Estimates, from a fitted model

Each compound, then its ML-estimated lattice constant c [Angstrom]
GdCsCl3 (P63/mmc) 11.46
Ni2SnB2O6F2 (I41/amd) 8.06
tetragonal GdTl9S6 (I4/m) 10.20
Ir2InC (P63/mmc) 7.58
rhombohedral Pt3Ge2S2 (R-3m) 14.31
rhombohedral Ga3BiAs2H6O14 (R-3m) 13.66
tetragonal Fe1.8Ni0.96Rh0.24Ge0.03P0.97 (I-4) 4.520
NdHf2P2 (I4/mmm) 13.58